crystal, space group, theory, interband ε2 (1 eV)
Cu4InZr, F-43m, ML-r2SCAN meta-GGA, 33.4
AsCaIn4Si, Fmm2, ML-r2SCAN meta-GGA, 37.2
CaSn2Y2, P-3m1, ML-r2SCAN meta-GGA, 14.7
CaI6Mn, P4/mmm, ML-r2SCAN meta-GGA, 5.20
B4Co4SrY, P4/mmm, ML-r2SCAN meta-GGA, 22.8
HfZn11Al, C2/m, ML-r2SCAN meta-GGA, 37.5
Sc3PtGa3, C2/m, ML-r2SCAN meta-GGA, 35.5
Au3NiY2, Pmm2, ML-r2SCAN meta-GGA, 27.4